Neural-network predictions for possibly hypothetical materials.

We ran ML-DFT-r2SCAN on the neodymium holmium hafnium oxide NdHoHf<sub>2</sub>O<sub>7</sub> (C2/m, #12) and found that its shear modulus G is 87 GPa.
When Al3VZn3Ga3Te7Se6 (P21/c) is calculated with ML-r2SCAN+rVV10, the estimated E<sub>g</sub> is 0.97 eV.
When the calcium copper telluride Ca<sub>2</sub>Cu<sub>2</sub>Te<sub>3</sub> (C2/m, #12) is calculated with ML-DFT-r2SCAN (remark: without LO-TO splitting), the highest phonon wavenumber at q = 0 (without LO–TO splitting) is 205 cm-1.
We ran ML-DFT-r2SCAN on the (110) surface of Cu<sub>2</sub>In<sub>3</sub>Sn intermetallic (Fmm2, #42) and found that its electron work function is 4.17 eV.
We ran ML-DFT-r2SCAN on the (010) surface of dysprosium palladium carbide Dy<sub>3</sub>PdC (Cmcm, #63) and found that its electron work function is 3.27 eV.
When the (010) surface of SrCuAl<sub>4</sub> intermetallic (Cmcm, #63) is calculated with ML-r2SCAN+rVV10, the electron work function is 3.98 eV.
We ran an ML model of a learned potential on GeSiTeSe glass (atomic ratio Ge:Si:Te:Se = 46:11:25:18) and found that its density ρ is 4.70 g cm⁻³.
When Si<sub>21.2</sub>La<sub>9.6</sub>Zr<sub>7.7</sub>O<sub>40</sub>N<sub>21.5</sub> glass is calculated with ML-DFT-r2SCAN (remark: a learned potential made the glass), the static dielectric constant is 15.0.